Surrogate-model predictions

| Compound | System | Functional | Fermi-level-dependent binding energy at mid-gap [eV] |
|---|---|---|---|
| α-Al2O3 | Si on O's site next to Zn on Al's site | ML-predicted HSE06 | 0.48 |